Estimated by a model fitted to DFT

monoclinic ZrO2 (P21/c), Mg on Zr's site next to interstitial Zr; surrogate HSE06; pairing energy (positive = bound) for Mg_Zr[2-] + Zr_i[+] ⇌ (Mg_Zr-Zr_i)[-] 1.16 eV